ML-HSE06 with spin–orbit coupling gives an In₀.₁₈₇₅Ga₀.₈₁₂₅As₀.₅₆₂₅P₀.₄₃₇₅/AlₓGa₁₋ₓAs (x = 0.1875) heterostructure, coherently strained to (001)-oriented InP (remark: this method failed a lab check) a conduction band offset E_c(second layer) − E_c(first layer) of 0.1 eV.
ML-HSE06 with spin–orbit coupling gives In0.25Ga0.75As0.1875Sb0.8125/In0.9375Al0.0625As0.6875Sb0.3125 on InAs(001) (remark: this method failed a lab check) a conduction band offset E_c(second layer) − E_c(first layer) of -0.4 eV.
ML-HSE06 with spin–orbit coupling gives an In₀.₁₂₅Al₀.₈₁₂₅Ga₀.₀₆₂₅As₀.₆₈₇₅P₀.₃₁₂₅/Zn₀.₅Mg₀.₅S₀.₁₈₇₅Se₀.₈₁₂₅ heterostructure, coherently strained to (001)-oriented GaAs (remark: this method failed a lab check) a conduction band offset E_c(second layer) − E_c(first layer) of 0.0 eV.
ML-HSE06 with spin–orbit coupling gives AlAs0.1875P0.8125/AlP on InP(001) (remark: this method failed a lab check) a conduction band offset E_c(second layer) − E_c(first layer) of 0.0 eV.
ML-HSE06 with spin–orbit coupling gives a Ge/In₀.₅Ga₀.₅As₀.₂₅P₀.₇₅ heterostructure, coherently strained to (001)-oriented GaAs (remark: this method failed a lab check) a conduction band offset E_c(second layer) − E_c(first layer) of 0.1 eV.
ML-HSE06 with spin–orbit coupling predicts that an InₓGa₁₋ₓAs (x = 0.375)/AlSb heterostructure, coherently strained to (001)-oriented In₀.₃₇₅Al₀.₆₂₅As (remark: this method failed a lab check) has a conduction band offset E_c(second layer) − E_c(first layer) of 0.7 eV.
ML-HSE06 with spin–orbit coupling predicts that an In₀.₃₁₂₅Ga₀.₆₈₇₅As₀.₃₇₅Sb₀.₆₂₅/In₀.₂₅Al₀.₇₅As₀.₂₅Sb₀.₇₅ heterostructure, coherently strained to (110)-oriented GaSb (remark: this method failed a lab check) has a conduction band offset E_c(second layer) − E_c(first layer) of 0.9 eV.
ML-HSE06 with spin–orbit coupling gives Cd0.3125Mg0.6875S/Al0.0625Ga0.9375P0.875Sb0.125 on InAs(110) (remark: this method failed a lab check) a conduction band offset E_c(second layer) − E_c(first layer) of -0.5 eV.
ML-HSE06 with spin–orbit coupling gives an InₓGa₁₋ₓAs (x = 0.3125)/Al₀.₅Ga₀.₅As₀.₃₇₅Sb₀.₆₂₅ heterostructure, coherently strained to (001)-oriented GaAs (remark: this method failed a lab check) a conduction band offset E_c(second layer) − E_c(first layer) of 0.5 eV.
ML-HSE06 with spin–orbit coupling predicts that an AlAs₁₋ₓPₓ (x = 0.8125)/InₓAl₁₋ₓAs (x = 0.5625) heterostructure, coherently strained to (110)-oriented GaAs (remark: this method failed a lab check) has a conduction band offset E_c(second layer) − E_c(first layer) of 0.1 eV.
ML-HSE06 with spin–orbit coupling gives a CdS₁₋ₓSeₓ (x = 0.625)/InₓGa₁₋ₓSb (x = 0.3125) heterostructure, coherently strained to (001)-oriented InP (remark: this method failed a lab check) a conduction band offset E_c(second layer) − E_c(first layer) of 0.7 eV.
ML-HSE06 with spin–orbit coupling predicts that an InₓAl₁₋ₓSb (x = 0.875)/InₓAl₁₋ₓSb (x = 0.8125) heterostructure, coherently strained to (110)-oriented CdS₀.₁₈₇₅Te₀.₈₁₂₅ (remark: this method failed a lab check) has a conduction band offset E_c(second layer) − E_c(first layer) of 0.1 eV.
ML-HSE06 with spin–orbit coupling predicts that GaP/Al0.25Ga0.75As on GaP(001) (remark: this method failed a lab check) has a conduction band offset E_c(second layer) − E_c(first layer) of -0.1 eV.
ML-HSE06 with spin–orbit coupling gives an AlAs₁₋ₓSbₓ (x = 0.9375)/AlₓGa₁₋ₓSb (x = 0.3125) heterostructure, coherently strained to (001)-oriented In₀.₈₇₅Al₀.₁₂₅As (remark: this method failed a lab check) a conduction band offset E_c(second layer) − E_c(first layer) of 0.0 eV.
ML-HSE06 with spin–orbit coupling gives an InₓGa₁₋ₓP (x = 0.75)/AlAs₁₋ₓSbₓ (x = 0.375) heterostructure, coherently strained to (001)-oriented InP (remark: this method failed a lab check) a conduction band offset E_c(second layer) − E_c(first layer) of 0.5 eV.
ML-HSE06 with spin–orbit coupling predicts that a GaAs₁₋ₓSbₓ (x = 0.6875)/InAs₁₋ₓPₓ (x = 0.8125) heterostructure, coherently strained to (001)-oriented InP (remark: this method failed a lab check) has a conduction band offset E_c(second layer) − E_c(first layer) of -0.3 eV.
ML-HSE06 with spin–orbit coupling predicts that In0.0625Al0.5625Ga0.375As/In0.375Al0.375Ga0.25P on AlAs0.875Sb0.125(001) (remark: this method failed a lab check) has a conduction band offset E_c(second layer) − E_c(first layer) of -0.2 eV.
ML-HSE06 with spin–orbit coupling predicts that a Hg₀.₂₅Zn₀.₄₃₇₅Cd₀.₃₁₂₅Se/MgS₁₋ₓSeₓ (x = 0.1875) heterostructure, coherently strained to (001)-oriented GaAs (remark: this method failed a lab check) has a conduction band offset E_c(second layer) − E_c(first layer) of 1.4 eV.
ML-HSE06 with spin–orbit coupling gives InAs0.875Sb0.125/In0.8125Al0.1875As0.9375P0.0625 on GaSb(110) (remark: this method failed a lab check) a conduction band offset E_c(second layer) − E_c(first layer) of 0.1 eV.
ML-HSE06 with spin–orbit coupling gives AlAs0.375P0.625/Ge on GaP(001) (remark: this method failed a lab check) a conduction band offset E_c(second layer) − E_c(first layer) of 0.4 eV.
ML-HSE06 with spin–orbit coupling predicts that a Zn₀.₀₆₂₅Cd₀.₉₃₇₅S₀.₀₆₂₅Te₀.₉₃₇₅/HgₓMg₁₋ₓTe (x = 0.25) heterostructure, coherently strained to (001)-oriented CdTe (remark: this method failed a lab check) has a conduction band offset E_c(second layer) − E_c(first layer) of 0.3 eV.
ML-HSE06 with spin–orbit coupling predicts that a Si₁₋ₓGeₓ (x = 0.59375)/Si₁₋ₓGeₓ (x = 0.28125) heterostructure, coherently strained to (001)-oriented ZnSe (remark: this method failed a lab check) has a conduction band offset E_c(second layer) − E_c(first layer) of -0.3 eV.
ML-HSE06 with spin–orbit coupling gives an In₀.₃₁₂₅Ga₀.₆₈₇₅As₀.₃₇₅Sb₀.₆₂₅/InₓGa₁₋ₓSb (x = 0.5625) heterostructure, coherently strained to (001)-oriented InP (remark: this method failed a lab check) a conduction band offset E_c(second layer) − E_c(first layer) of 0.2 eV.
ML-HSE06 with spin–orbit coupling gives a ZnTe/MgS₁₋ₓSeₓ (x = 0.625) heterostructure, coherently strained to (001)-oriented GaSb (remark: this method failed a lab check) a conduction band offset E_c(second layer) − E_c(first layer) of -0.2 eV.
ML-HSE06 with spin–orbit coupling gives an InₓGa₁₋ₓP (x = 0.5)/InₓAl₁₋ₓAs (x = 0.875) heterostructure, coherently strained to (001)-oriented GaAs (remark: this method failed a lab check) a conduction band offset E_c(second layer) − E_c(first layer) of -0.6 eV.
ML-HSE06 with spin–orbit coupling predicts that an InP₁₋ₓSbₓ (x = 0.125)/InₓGa₁₋ₓAs (x = 0.5) heterostructure, coherently strained to (001)-oriented InP (remark: this method failed a lab check) has a conduction band offset E_c(second layer) − E_c(first layer) of -0.2 eV.
ML-HSE06 with spin–orbit coupling gives a CdₓMg₁₋ₓS (x = 0.3125)/GaAs₁₋ₓSbₓ (x = 0.3125) heterostructure, coherently strained to (001)-oriented GaSb (remark: this method failed a lab check) a conduction band offset E_c(second layer) − E_c(first layer) of -0.5 eV.
ML-HSE06 with spin–orbit coupling predicts that InAs0.625P0.375/MgS on InP(001) (remark: this method failed a lab check) has a conduction band offset E_c(second layer) − E_c(first layer) of 1.2 eV.
ML-HSE06 with spin–orbit coupling gives ZnSe0.3125Te0.6875/Cd0.6875Mg0.3125Se on In0.75Al0.25As(001) (remark: this method failed a lab check) a conduction band offset E_c(second layer) − E_c(first layer) of -0.8 eV.
ML-HSE06 with spin–orbit coupling gives an In₀.₄₃₇₅Al₀.₅₆₂₅As₀.₃₇₅Sb₀.₆₂₅/AlₓGa₁₋ₓSb (x = 0.1875) heterostructure, coherently strained to (001)-oriented InAs (remark: this method failed a lab check) a conduction band offset E_c(second layer) − E_c(first layer) of 0.0 eV.
ML-HSE06 with spin–orbit coupling gives a Si₁₋ₓGeₓ (x = 0.75)/Si₀.₅₃₁₂₅Ge₀.₄₀₆₂₅Sn₀.₀₆₂₅ heterostructure, coherently strained to (001)-oriented Ge₀.₉Sn₀.₁ (remark: this method failed a lab check) a conduction band offset E_c(second layer) − E_c(first layer) of -0.2 eV.
ML-HSE06 with spin–orbit coupling gives an InP/GaAs₁₋ₓSbₓ (x = 0.9375) heterostructure, coherently strained to (110)-oriented GaAs (remark: this method failed a lab check) a conduction band offset E_c(second layer) − E_c(first layer) of 0.2 eV.